Estimates for ideal, clean interfaces

hexagonal Zr3Al3C5(0001)/α-Pt2Si(101) was studied in surrogate r2SCAN+rVV10, where its interface separation energy equals 3.09 J/m².
cubic GeTe(100)/orthorhombic BaCu2Se2(100) was studied in surrogate r2SCAN+rVV10, where its interface separation energy equals 0.83 J/m².
delafossite PtCoO2(0001)/tetragonal LiOH(001) was studied in surrogate r2SCAN+rVV10 (remark: this method failed a lab check: work of separation), where its interface separation energy equals 1.22 J/m².
Within surrogate r2SCAN+rVV10, orthorhombic Pd7Se4(010)/cubic SrHg(100) is found to have an interface separation energy of 2.7 J/m².
Within surrogate r2SCAN+rVV10, hexagonal PtSn(10-10)/fcc Cu(100) is found to have an interface separation energy of 2.17 J/m².
hexagonal Ta3AlC2(0001)/orthorhombic PbO(100) was studied in surrogate r2SCAN+rVV10 (remark: this method failed a lab check: work of separation), where its interface separation energy equals 1.14 J/m².
Within surrogate r2SCAN+rVV10, Fm-3m Ir(111) on I4122 CdAs2(100) (remark: this method failed a lab check: work of separation) is found to have an interface separation energy of 2.2 J/m².
D022 NbGa3(101)/trigonal PtSe2(0001) was studied in surrogate r2SCAN+rVV10, where its interface separation energy equals 1.13 J/m².
Within surrogate r2SCAN+rVV10, K(110) on VN(110) (rock salt structure) (remark: this method has passed no lab check, and failed one on pairs that react) is found to have a work of interfacial separation per unit area of 1.12 J/m².
Within surrogate r2SCAN+rVV10, hexagonal NiSb(10-11)/ZrSi2-type HfGe2(010) is found to have an interface separation energy of 2.74 J/m².
Co-ended CoSi(111) covered by Ir(111) was studied in surrogate r2SCAN+rVV10 (remark: this method has passed no lab check, and failed one on pairs that react), where its work of interfacial separation per unit area equals 4.02 J/m².
tetragonal NbPd3(001)/bct Pa(101) was studied in surrogate r2SCAN+rVV10, where its interface separation energy equals 4.24 J/m².
cubic TiN(100)/cubic InAs(100) was studied in surrogate r2SCAN+rVV10 (remark: this method failed a lab check: work of separation), where its interface separation energy equals 1.04 J/m².
Within surrogate r2SCAN+rVV10, Pnma SrZrO3(101) on Fm-3m NaCl(100) is found to have an interface separation energy of 1.1 J/m².
Within surrogate r2SCAN+rVV10, orthorhombic W2C(101)/wurtzite-stannite Cu2ZnSiS4(010) (remark: this method failed a lab check: work of separation) is found to have an interface separation energy of 1.96 J/m².
Within surrogate r2SCAN+rVV10, Y2Si2O7(110) covered by Ir(111) (remark: this method failed a lab check: a work of adhesion's change between two substrates) is found to have a work of interfacial separation per unit area of 1.09 J/m².
graphite-type C(0001) covered by Pt3Sn(111) was studied in surrogate r2SCAN+rVV10 (remark: this method failed its lab check), where its work of interfacial separation per unit area equals 0.44 J/m².
CsCl-type HoHg(110)/cubic CaS(100) was studied in surrogate r2SCAN+rVV10 (remark: this method failed a lab check: work of separation), where its interface separation energy equals 0.88 J/m².
Within surrogate r2SCAN+rVV10, tetragonal TiAl(001)/rhombohedral Bi2Se3(0001) (remark: this method failed a lab check: work of separation) is found to have an interface separation energy of 3.27 J/m².
Within surrogate r2SCAN+rVV10, AuCu3-type TmIn3(111)/rhombohedral RbLaO2(0001) (remark: this method failed a lab check: work of separation) is found to have an interface separation energy of 0.33 J/m².
tetragonal Hf3Te2(001)/cubic InAs(100) was studied in surrogate r2SCAN+rVV10 (remark: this method failed a lab check: work of separation), where its interface separation energy equals 0.33 J/m².
fcc Rh(111)/hexagonal Be(10-11) was studied in surrogate r2SCAN+rVV10, where its interface separation energy equals 5.24 J/m².
Within surrogate r2SCAN+rVV10, rhombohedral B13C2(01-15)/ilmenite-type CaSnO3(01-12) (remark: this method failed a lab check: work of separation) is found to have an interface separation energy of 2.49 J/m².
Within surrogate r2SCAN+rVV10, CsCl-type NdCd(110)/trigonal Nd2O2Se(0001) (remark: this method failed a lab check: work of separation) is found to have an interface separation energy of 1.2 J/m².
hexagonal Ru(10-10)/cubic Sr3SnO(100) was studied in surrogate r2SCAN+rVV10, where its interface separation energy equals 2.44 J/m².
Within surrogate r2SCAN+rVV10, α-Al(100)/rhombohedral BaSiF6(11-20) (remark: this method failed a lab check: work of separation) is found to have an interface separation energy of 0.23 J/m².
hexagonal CdS(11-20)/InSe(0001) (P-6m2) was studied in surrogate r2SCAN+rVV10, where its interface separation energy equals 0.21 J/m².
Within surrogate r2SCAN+rVV10, orthorhombic W2C(111)/cubic RhSi(110) is found to have an interface separation energy of 3.83 J/m².
Within surrogate r2SCAN+rVV10, tetragonal Co2B(110)/trigonal CaMg2N2(10-11) (remark: this method failed a lab check: work of separation) is found to have an interface separation energy of 2.07 J/m².
Within surrogate r2SCAN+rVV10, tetragonal Ta2B(101)/orthorhombic LaCrO3(100) (remark: this method failed a lab check: work of separation) is found to have an interface separation energy of 3.22 J/m².
Within surrogate r2SCAN+rVV10, MoB(110) covered by Al(111) (remark: this method has passed no lab check, and failed one on pairs that react) is found to have a work of interfacial separation per unit area of 2.97 J/m².
Within surrogate r2SCAN+rVV10, Fd-3m Pd13Te3(100) on Im-3m Ta(100) is found to have an interface separation energy of 5.45 J/m².